Q: What does ML-r²SCAN+rVV10 give for an InP(111)A (F-43m)/Bi2Se3(0001) (R-3m) stack, fit 2 (remark: this method failed a lab check)?
A: The interface separation energy is 0.42 J/m2.

Q: What does ML-r²SCAN+rVV10 give for a Sn(100) (I4_1/amd)/GaAs(100) (F-43m) stack (remark: this method failed a lab check)?
A: The interface separation energy is 1.15 J/m2.

Task: estimate the ML-r²SCAN+rVV10 result for a BaS(100) (Fm-3m)/Bi2MoO6(110) (Pca2_1) stack (remark: this method failed a lab check).
Answer: interface separation energy 0.60 J/m2

Q: What does ML-r²SCAN+rVV10 give for a Ni3Si(110) (Pm-3m)/CuScO2(11-20) (P6_3/mmc) stack (remark: this method failed a lab check)?
A: The interface separation energy is 2.20 J/m2.

Q: What does ML-r²SCAN+rVV10 give for a MnTe(0001) (P6_3/mmc)/TlBiTe2(0001) (R-3m) stack (remark: this method failed a lab check)?
A: The interface separation energy is 0.24 J/m2.

Task: estimate the ML-r²SCAN+rVV10 result for a WSi2(001) (I4/mmm)/Ir3Ge7(100) (Im-3m) stack (remark: this method failed a lab check).
Answer: interface separation energy 2.68 J/m2

Task: estimate the ML-r²SCAN+rVV10 result for a CuNbO3(021) (C2/m)/MgAl2C2(0001) (P-3m1) stack (remark: this method failed a lab check).
Answer: interface separation energy 1.42 J/m2

Q: What does ML-r²SCAN+rVV10 give for a Zr(0001) (P6_3/mmc)/CoSi(110) (P2_13) stack (remark: this method failed a lab check)?
A: The interface separation energy is 4.13 J/m2.

Task: estimate the ML-r²SCAN+rVV10 result for a ZnF2(101) (P4_2/mnm)/TiO2(100) (P4_2/mnm) stack, fit 2 (remark: this method failed a lab check).
Answer: interface separation energy 1.93 J/m2

Q: What does ML-r²SCAN+rVV10 give for a TbZn(110) (Pm-3m)/CuGaTe2(110) (I-42d) stack (remark: this method failed a lab check)?
A: The interface separation energy is 1.75 J/m2.

Q: What does ML-r²SCAN+rVV10 give for a TaAs(103) (I4_1md)/MoSe2(0001) (P6_3/mmc) stack, fit 2 (remark: this method failed a lab check)?
A: The interface separation energy is 0.37 J/m2.

Task: estimate the ML-r²SCAN+rVV10 result for an ErAs(100) (Fm-3m)/LaOS(201) (Cmce) stack (remark: this method failed a lab check).
Answer: interface separation energy 1.07 J/m2